| compound | symmetry | case | method | defect formation enthalpy ΔHf [eV] |
|---|---|---|---|---|
| CaCu2Au | Cmcm, No. 63 | neutral v_Cu center, Cu-rich | ML-r2SCAN | 0.42 |
| BaGaIn | P-62m, No. 189 | neutral v_In center, In-rich | ML-r2SCAN | 1.23 |
| Mo2GaB | P63/mmc, No. 194 | neutral v_Mo center, Mo-rich | ML-r2SCAN | 2.22 |
| Y3Ru4P12 | Cmce, No. 64 | neutral v_Y center, Y-rich | ML-r2SCAN | 4.78 |
| CdFeF5 | P21/c | neutral Fe vacancy, Fe-rich | ML-r2SCAN+U | 11.49 |
| B4C | Cm, No. 8 | neutral v_C center, C-rich | ML-r2SCAN | 2.35 |
| Sc3Co2Pd | P4/mmm | neutral Co vacancy, Co-rich | ML-r2SCAN | 1.19 |
| Y11Fe28Si14B | Pm, No. 6 | neutral v_Fe center, Fe-rich | ML-r2SCAN | 0.55 |
| Re5Si9W10 | Cmmm, No. 65 | neutral v_Si center, Si-rich | ML-r2SCAN | 1.96 |
| HfTiTe | P4/nmm | neutral Te vacancy, Te-rich | ML-r2SCAN+rVV10 | 3.78 |
| LaMg2Al | F-43m, No. 216 | neutral v_Mg center, Mg-rich | ML-r2SCAN | 0.22 |
| In2Te3S6 | P21/c, No. 14 | neutral v_Te center, Te-rich | ML-r2SCAN | 0.40 |